A fitted model's guesses for materials that may not exist:

| compound | space group | case | theory | remark | result |
|---|---|---|---|---|---|
| Hf-ended SrHfO3 (101)/Tl (0001) interface | - | - | ML-r2SCAN+rVV10 | this method failed a lab check | W_sep 0.7 J/m^2 |
| Cmcm CrB(111) on Im-3m Cr(100) | - | - | ML-r2SCAN+rVV10 | this method failed a lab check | W_sep 4.5 J/m^2 |
| CaP2Sr | P-62m, No. 189 | carbon-on-phosphorus substitution | ML-HSE06 hybrid DFT | further charges may be stable | ε(0/−1) − E_v 1.0 eV |
| Cs4LiBeSn2P5 | Ibam | - | ML-r2SCAN+rVV10 | - | hole effective mass m_p* 1.3 m0 |
| Hf28N29 | R-3m, No. 166 | - | ML-r2SCAN+rVV10, from the Fermi surface | - | ⟨ħω_p⟩ 5.2 eV |
| RbBa2TaO5 | Immm | - | ML-r2SCAN and HSE06 | - | optical dielectric constant 3.5 |
| MoO8P2 | C2/m, No. 12 | neutral oxygen monovacancy, μ_O at the O-rich limit | ML-r2SCAN+rVV10 | - | defect formation enthalpy ΔH_f 2.7 eV |
| La3SbPO | P21/m | - | ML-r2SCAN meta-GGA | without LO-TO splitting | highest phonon wavenumber at q = 0 (without LO–TO splitting) 354 1/cm |
| crystalline MoW electrode on amorphous Al2O3, interfacial oxygen 2 nm⁻² | - | - | ML-r2SCAN meta-GGA | a learned potential made the glass; this method failed a lab check | effective metal work function 4.3 eV |
| fcc Au | - | silver dissolved at low concentration | ML-r2SCAN meta-GGA | - | solution energy relative to the elemental solute -0.2 eV |
| non-crystalline Al17.2Nb10.3Ti6.9O65.5 | - | - | ML-r2SCAN+rVV10 | a learned potential made the glass | energy of formation from the elements -3.1 eV per atom |
| Ca7HgMo8O32 (211) | I-4, No. 82 | - | ML-r2SCAN+rVV10 | - | ionisation energy 7.3 eV |
| C5Hf16N3 | R-3m, No. 166 | - | ML-r2SCAN meta-GGA | - | K_0 166 GPa |
| Ga4GeO8 | C2/m | - | ML-r2SCAN meta-GGA | - | K_0 173 GPa |
| AuIrSn4 (113) | P4/mmm, No. 123 | - | ML-r2SCAN meta-GGA | - | work function φ 4.4 eV |
| SrPd2Pt3 | P6/mmm | neutral Sr vacancy, Sr-rich | ML-r2SCAN meta-GGA | - | defect formation enthalpy ΔH_f 5.2 eV |
| GaHf4Si (110) | P4/mcc, No. 124 | - | ML-r2SCAN meta-GGA | - | surface energy per unit area 2.4 J/m^2 |
| HfMg2O4 | P-1, No. 2 | oxygen monovacancy, Δμ at the growth limit of lowest defect ΔH_f | ML-r2SCAN with HSE06 band edges | further charges may be stable | energy of defect formation with the Fermi level at the gap centre -0.4 eV |
| P-3m1 MgCl2(0001) on P-4m2 InGaP2(001) [zincblende (100)] | - | - | ML-r2SCAN+rVV10 with HSE06 band edges | - | E_v(MgCl2) - E_v(InGaP2) -4.4 eV |
| HfSi2SnC2 | P63/mmc | (10-10) surface | ML-r2SCAN meta-GGA | - | work function φ 4.1 eV |
| BeGe2Nb4RhTa4 | P4, No. 75 | - | ML-r2SCAN meta-GGA | - | enthalpy of formation -0.4 eV per atom |
| MgSc6Si2S14 | P3 | (0001) surface, from the bulk band edges | ML-HSE06 hybrid DFT | - | ionisation energy 6.9 eV |
| polar orthorhombic hafnia-structured HfO2 (210)/Tl (0001) interface | - | - | ML-r2SCAN+rVV10 | this method failed a lab check | W_sep 0.7 J/m^2 |
| AgNO3 (10-11) | R-3c, No. 167 | from the bulk band edges | ML-r2SCAN meta-GGA | - | ionisation energy 6.4 eV |
| AgNbO3 | R3c, No. 161 | chlorine-on-oxygen substitution | ML-r2SCAN with HSE06 band edges | further charges may be stable | ε(+1/0) − E_v 2.9 eV |
| CuGaHg2S4 (001) | I-42m, No. 121 | - | ML-r2SCAN meta-GGA | - | surface energy per unit area 0.3 J/m^2 |
| H4Ir7MgPd11Rh14 (100) | P4/mmm, No. 123 | - | ML-r2SCAN meta-GGA | - | work function φ 4.8 eV |
| Mg(0001) on Li2SiO3(100) (lithium metasilicate structure) | - | - | ML-r2SCAN+rVV10 | this method failed a lab check | W_sep 0.3 J/m^2 |
| In0.625Al0.25Ga0.125As0.4375Sb0.5625/In0.1875Ga0.8125Sb on InAs(001) | - | - | ML-HSE06 with spin–orbit coupling | this method failed a lab check | E_c(In0.1875Ga0.8125Sb) - E_c(In0.625Al0.25Ga0.125As0.4375Sb0.5625) 0.2 eV |
| AgIrS2 | P63/mmc, No. 194 | neutral sulfur monovacancy, μ_S at the S-rich limit | ML-r2SCAN+rVV10 | - | defect formation enthalpy ΔH_f 2.8 eV |
| a-Ge7Sb20Te73 | - | - | ML-r2SCAN+rVV10 | a learned potential made the glass | energy of formation from the elements 0.0 eV per atom |
| amorphous Ge73Cr27 oxide | - | - | ML-r2SCAN with HSE06's shift | a learned potential made the glass; this method failed a lab check | estimated Tauc gap energy E_T 4.2 eV |